Output of a DFT surrogate for known or invented materials.

Task: estimate the ML-HSE06+SOC result for the InₓGa₁₋ₓAs (x = 0.9375)–indium phosphide heterointerface, strained to GaAs (001) (remark: this method failed a lab check).
Answer: valence-band offset (In₀.₉₃₇₅Ga₀.₀₆₂₅As minus InP) 0.62 eV

Q: What does ML-HSE06+SOC give for the Si₁₋ₓGeₓ (x = 0.90625)–In₀.₄₃₇₅Ga₀.₅₆₂₅As₀.₁₂₅P₀.₈₇₅ heterointerface, strained to Si (001) (remark: this method failed a lab check)?
A: The valence-band offset (Si₀.₀₉₃₇₅Ge₀.₉₀₆₂₅ minus In₀.₄₃₇₅Ga₀.₅₆₂₅As₀.₁₂₅P₀.₈₇₅) is 0.84 eV.

Task: estimate the ML-HSE06+SOC result for the In₀.₁₂₅Al₀.₈₇₅As₀.₆₈₇₅P₀.₃₁₂₅–GaAs₁₋ₓSbₓ (x = 0.625) heterointerface, strained to InP (001) (remark: this method failed a lab check).
Answer: valence-band offset (In₀.₁₂₅Al₀.₈₇₅As₀.₆₈₇₅P₀.₃₁₂₅ minus GaAs₀.₃₇₅Sb₀.₆₂₅) -0.96 eV

Q: What does ML-HSE06+SOC give for In0.25Al0.75N/In0.375Ga0.625N on GaN(10−10) (remark: this method failed a lab check)?
A: The valence-band offset (In₀.₂₅Al₀.₇₅N minus In₀.₃₇₅Ga₀.₆₂₅N) is -0.56 eV.

Q: What does ML-HSE06+SOC give for GaAs0.25Sb0.75/In0.5Al0.5As0.5Sb0.5 on InP0.5625Sb0.4375(110) (remark: this method failed a lab check)?
A: The valence-band offset (GaAs₀.₂₅Sb₀.₇₅ minus In₀.₅Al₀.₅As₀.₅Sb₀.₅) is 0.45 eV.

Task: estimate the ML-HSE06+SOC result for GaAs/Si0.21875Ge0.71875Sn0.0625 on Al0.6875Ga0.3125As(001) (remark: this method failed a lab check).
Answer: valence-band offset (GaAs minus Si₀.₂₁₈₇₅Ge₀.₇₁₈₇₅Sn₀.₀₆₂₅) -0.50 eV

Q: What does ML-HSE06+SOC give for the In₀.₂₅Ga₀.₇₅As₀.₃₇₅P₀.₆₂₅–In₀.₈₇₅Ga₀.₁₂₅As₀.₆₈₇₅P₀.₃₁₂₅ heterointerface, strained to GaAs (001) (remark: this method failed a lab check)?
A: The valence-band offset (In₀.₂₅Ga₀.₇₅As₀.₃₇₅P₀.₆₂₅ minus In₀.₈₇₅Ga₀.₁₂₅As₀.₆₈₇₅P₀.₃₁₂₅) is -0.38 eV.

Task: estimate the ML-HSE06+SOC result for the ZnₓCd₁₋ₓSe (x = 0.5625)–aluminum antimonide heterointerface, strained to InP (001) (remark: this method failed a lab check).
Answer: valence-band offset (Zn₀.₅₆₂₅Cd₀.₄₃₇₅Se minus AlSb) -1.41 eV

Q: What does ML-HSE06+SOC give for the indium phosphide–ZnₓMg₁₋ₓSe (x = 0.8125) heterointerface, strained to InP (110) (remark: this method failed a lab check)?
A: The valence-band offset (InP minus Zn₀.₈₁₂₅Mg₀.₁₈₇₅Se) is 0.53 eV.

Task: estimate the ML-HSE06+SOC result for the Ge₁₋ₓSnₓ (x = 0.03125)–aluminum antimonide heterointerface, strained to GaAs (001) (remark: this method failed a lab check).
Answer: valence-band offset (Ge₀.₉₆₈₇₅Sn₀.₀₃₁₂₅ minus AlSb) 0.03 eV

Task: estimate the ML-HSE06+SOC result for the GaAs₁₋ₓPₓ (x = 0.0625)–In₀.₃₁₂₅Al₀.₆₈₇₅As₀.₃₇₅P₀.₆₂₅ heterointerface, strained to GaAs (001) (remark: this method failed a lab check).
Answer: valence-band offset (GaAs₀.₉₃₇₅P₀.₀₆₂₅ minus In₀.₃₁₂₅Al₀.₆₈₇₅As₀.₃₇₅P₀.₆₂₅) 0.60 eV

Q: What does ML-HSE06+SOC give for the gallium arsenide–Al₀.₅₆₂₅Ga₀.₄₃₇₅As₀.₆₈₇₅Sb₀.₃₁₂₅ heterointerface, strained to AlAs₀.₆₂₅Sb₀.₃₇₅ (001) (remark: this method failed a lab check)?
A: The valence-band offset (GaAs minus Al₀.₅₆₂₅Ga₀.₄₃₇₅As₀.₆₈₇₅Sb₀.₃₁₂₅) is 0.11 eV.

Task: estimate the ML-HSE06+SOC result for the ZnₓCd₁₋ₓS (x = 0.5)–gallium phosphide heterointerface, strained to InP (110) (remark: this method failed a lab check).
Answer: valence-band offset (Zn₀.₅Cd₀.₅S minus GaP) -1.11 eV

Task: estimate the ML-HSE06+SOC result for the In₀.₀₆₂₅Al₀.₉₃₇₅As₀.₁₈₇₅Sb₀.₈₁₂₅–InₓGa₁₋ₓSb (x = 0.0625) heterointerface, strained to In₀.₀₆₂₅Al₀.₉₃₇₅Sb (001) (remark: this method failed a lab check).
Answer: valence-band offset (In₀.₀₆₂₅Al₀.₉₃₇₅As₀.₁₈₇₅Sb₀.₈₁₂₅ minus In₀.₀₆₂₅Ga₀.₉₃₇₅Sb) -0.49 eV

Q: What does ML-HSE06+SOC give for the Si₁₋ₓGeₓ (x = 0.25)–Ge₁₋ₓSnₓ (x = 0.09375) heterointerface, strained to Ge (110) (remark: this method failed a lab check)?
A: The valence-band offset (Si₀.₇₅Ge₀.₂₅ minus Ge₀.₉₀₆₂₅Sn₀.₀₉₃₇₅) is -0.66 eV.

Task: estimate the ML-HSE06+SOC result for Al0.8125Ga0.1875As0.875P0.125/In0.625Al0.375As0.4375P0.5625 on In0.125Ga0.875As(001) (remark: this method failed a lab check).
Answer: valence-band offset (Al₀.₈₁₂₅Ga₀.₁₈₇₅As₀.₈₇₅P₀.₁₂₅ minus In₀.₆₂₅Al₀.₃₇₅As₀.₄₃₇₅P₀.₅₆₂₅) -0.10 eV

Q: What does ML-HSE06+SOC give for the InAs₁₋ₓSbₓ (x = 0.1875)–In₀.₀₆₂₅Al₀.₉₃₇₅As₀.₅₆₂₅Sb₀.₄₃₇₅ heterointerface, strained to GaSb (001) (remark: this method failed a lab check)?
A: The valence-band offset (InAs₀.₈₁₂₅Sb₀.₁₈₇₅ minus In₀.₀₆₂₅Al₀.₉₃₇₅As₀.₅₆₂₅Sb₀.₄₃₇₅) is 0.17 eV.

Task: estimate the ML-HSE06+SOC result for the Al₀.₃₁₂₅Ga₀.₆₈₇₅As₀.₁₂₅Sb₀.₈₇₅–AlₓGa₁₋ₓSb (x = 0.125) heterointerface, strained to InP (001) (remark: this method failed a lab check).
Answer: valence-band offset (Al₀.₃₁₂₅Ga₀.₆₈₇₅As₀.₁₂₅Sb₀.₈₇₅ minus Al₀.₁₂₅Ga₀.₈₇₅Sb) -0.18 eV

Q: What does ML-HSE06+SOC give for GaP/In0.8125Al0.1875P on InP(110) (remark: this method failed a lab check)?
A: The valence-band offset (GaP minus In₀.₈₁₂₅Al₀.₁₈₇₅P) is 0.39 eV.

Q: What does ML-HSE06+SOC give for the gallium arsenide–ZnₓCd₁₋ₓSe (x = 0.875) heterointerface, strained to GaAs (001) (remark: this method failed a lab check)?
A: The valence-band offset (GaAs minus Zn₀.₈₇₅Cd₀.₁₂₅Se) is 0.85 eV.

Task: estimate the ML-HSE06+SOC result for the AlAs₁₋ₓPₓ (x = 0.375)–AlₓGa₁₋ₓP (x = 0.375) heterointerface, strained to Al₀.₃₇₅Ga₀.₆₂₅As (001) (remark: this method failed a lab check).
Answer: valence-band offset (AlAs₀.₆₂₅P₀.₃₇₅ minus Al₀.₃₇₅Ga₀.₆₂₅P) -0.17 eV

Q: What does ML-HSE06+SOC give for Si0.90625Ge0.0625Sn0.03125/Si0.3125Ge0.6875 on Si0.5Ge0.5(001) (remark: this method failed a lab check)?
A: The valence-band offset (Si₀.₉₀₆₂₅Ge₀.₀₆₂₅Sn₀.₀₃₁₂₅ minus Si₀.₃₁₂₅Ge₀.₆₈₇₅) is -0.39 eV.

Q: What does ML-HSE06+SOC give for the In₀.₀₆₂₅Al₀.₉₃₇₅As₀.₆₈₇₅Sb₀.₃₁₂₅–Hg₀.₀₆₂₅Zn₀.₉₃₇₅S₀.₁₂₅Te₀.₈₇₅ heterointerface, strained to InP (001) (remark: this method failed a lab check)?
A: The valence-band offset (In₀.₀₆₂₅Al₀.₉₃₇₅As₀.₆₈₇₅Sb₀.₃₁₂₅ minus Hg₀.₀₆₂₅Zn₀.₉₃₇₅S₀.₁₂₅Te₀.₈₇₅) is -0.06 eV.

Q: What does ML-HSE06+SOC give for Al0.875Ga0.125As0.9375Sb0.0625/AlSb on InAs(110) (remark: this method failed a lab check)?
A: The valence-band offset (Al₀.₈₇₅Ga₀.₁₂₅As₀.₉₃₇₅Sb₀.₀₆₂₅ minus AlSb) is -0.38 eV.

Q: What does ML-HSE06+SOC give for Si0.3125Ge0.6875/Si0.1875Ge0.6875Sn0.125 on Al0.25Ga0.75As(001) (remark: this method failed a lab check)?
A: The valence-band offset (Si₀.₃₁₂₅Ge₀.₆₈₇₅ minus Si₀.₁₈₇₅Ge₀.₆₈₇₅Sn₀.₁₂₅) is -0.33 eV.

Q: What does ML-HSE06+SOC give for the aluminum arsenide–In₀.₆₂₅Al₀.₃₁₂₅Ga₀.₀₆₂₅As heterointerface, strained to GaAs (001) (remark: this method failed a lab check)?
A: The valence-band offset (AlAs minus In₀.₆₂₅Al₀.₃₁₂₅Ga₀.₀₆₂₅As) is -0.61 eV.

Q: What does ML-HSE06+SOC give for the Hg₀.₆₈₇₅Zn₀.₃₁₂₅S₀.₀₆₂₅Te₀.₉₃₇₅–CdS₁₋ₓTeₓ (x = 0.625) heterointerface, strained to CdTe (001) (remark: this method failed a lab check)?
A: The valence-band offset (Hg₀.₆₈₇₅Zn₀.₃₁₂₅S₀.₀₆₂₅Te₀.₉₃₇₅ minus CdS₀.₃₇₅Te₀.₆₂₅) is 0.45 eV.

Q: What does ML-HSE06+SOC give for the In₀.₉₃₇₅Ga₀.₀₆₂₅As₀.₉₃₇₅Sb₀.₀₆₂₅–AlAs₁₋ₓSbₓ (x = 0.6875) heterointerface, strained to GaSb (001) (remark: this method failed a lab check)?
A: The valence-band offset (In₀.₉₃₇₅Ga₀.₀₆₂₅As₀.₉₃₇₅Sb₀.₀₆₂₅ minus AlAs₀.₃₁₂₅Sb₀.₆₈₇₅) is -0.02 eV.

Task: estimate the ML-HSE06+SOC result for the In₀.₁₈₇₅Al₀.₀₆₂₅Ga₀.₇₅As–In₀.₈₇₅Al₀.₀₆₂₅Ga₀.₀₆₂₅P heterointerface, strained to In₀.₆₈₇₅Ga₀.₃₁₂₅As (001) (remark: this method failed a lab check).
Answer: valence-band offset (In₀.₁₈₇₅Al₀.₀₆₂₅Ga₀.₇₅As minus In₀.₈₇₅Al₀.₀₆₂₅Ga₀.₀₆₂₅P) 0.49 eV

Q: What does ML-HSE06+SOC give for the In₀.₂₅Ga₀.₇₅As₀.₂₅Sb₀.₇₅–In₀.₃₇₅Ga₀.₆₂₅As₀.₃₇₅Sb₀.₆₂₅ heterointerface, strained to GaSb (001) (remark: this method failed a lab check)?
A: The valence-band offset (In₀.₂₅Ga₀.₇₅As₀.₂₅Sb₀.₇₅ minus In₀.₃₇₅Ga₀.₆₂₅As₀.₃₇₅Sb₀.₆₂₅) is 0.06 eV.

Task: estimate the ML-HSE06+SOC result for the Al₀.₀₆₂₅Ga₀.₉₃₇₅As₀.₄₃₇₅Sb₀.₅₆₂₅–In₀.₉₃₇₅Al₀.₀₆₂₅As₀.₆₈₇₅Sb₀.₃₁₂₅ heterointerface, strained to InP (001) (remark: this method failed a lab check).
Answer: valence-band offset (Al₀.₀₆₂₅Ga₀.₉₃₇₅As₀.₄₃₇₅Sb₀.₅₆₂₅ minus In₀.₉₃₇₅Al₀.₀₆₂₅As₀.₆₈₇₅Sb₀.₃₁₂₅) -0.10 eV

Task: estimate the ML-HSE06+SOC result for Al0.1875Ga0.8125As0.4375Sb0.5625/In0.875Al0.125As0.5625P0.4375 on InAs(001) (remark: this method failed a lab check).
Answer: valence-band offset (Al₀.₁₈₇₅Ga₀.₈₁₂₅As₀.₄₃₇₅Sb₀.₅₆₂₅ minus In₀.₈₇₅Al₀.₁₂₅As₀.₅₆₂₅P₀.₄₃₇₅) 0.53 eV